Estimates, from a fitted model

Columns: ML-estimated bandgap [eV]; ML-estimated high-frequency dielectric constant; ML-estimated linear coefficient of thermal expansion [10⁻⁶ K⁻¹]
Li3Al3Ge7Se20: 2.55, 6.1, 11.0
MgSe0.6O0.4: 4.27, 4.9, 13.8
Sb2Se2.85S0.15 (space group #166): 1.03, 18, 19.0
TiIO (space group #59): 1.77, 4.8, 15.6
Sr0.08Ca0.92TiSe3: 0.42, 11, 17.8
K0.08Na1.92ZnS2: 3.52, 3.9, 24.3
Bi4Si2.85Cu0.15O12: 3.73, 4.1, 6.6
Sr0.99Ba0.01Cd2Sb2: 0.39, 14, 16.5
Cs2HgSe2(H2S)2: 2.48, 3.9, 23.6
Zn1.1Ga1.8Si0.085Ge0.015O4: 4.58, 3.4, 6.5
Ba3Sc4S9: 2.34, 6.1, 12.5
BaNa2GeO4: 4.87, 2.9, 16.5
Y2PCl3: 2.22, 4.4, 16.0
NbIrPb: 0.85, 20, 7.4
AgIn0.94Sn0.06O2 (space group #166): 2.98, 4.8, 7.7
Rb4CuSb2Cl12: 1.31, 3.6, 31.3